# Learned estimates of DFT results for known or invented materials

ML-r2SCAN gives Co2Ni2Ta5Zn (space group P4/mbm) a magnetisation of 0.02 T. ML-r2SCAN predicts that GePb3Sc4 (space group Pm) has a least unscreened plasma energy over polarisations of 1.9 eV. ML-r2SCAN predicts that Ga6MgSn2 (space group C2/m) has a states at Fermi level with spin-orbit coupling of 0.36 per eV per atom. ML-r2SCAN+rVV10 gives BiMgPd (space group F-43m) a reflectance (650 nm) of 40 %. ML-r2SCAN+rVV10 gives Ba4Br16RbTl7 (space group P21) a cohesive energy with spin-orbit coupling of 3.2 eV/atom. ML-r2SCAN predicts that LaMoN3 (space group R3c) (at 300 kelvin) has a lattice thermal diffusivity of 2.1 mm²/s. ML-r2SCAN+rVV10 gives As7Cd7MoP6 (space group R3) a lead of parallel spins over the best other order of -2 meV per magnetic atom. ML-r2SCAN+rVV10 gives AlCuS3 (space group P21/m) a gap slope with pressure of -36 meV/GPa.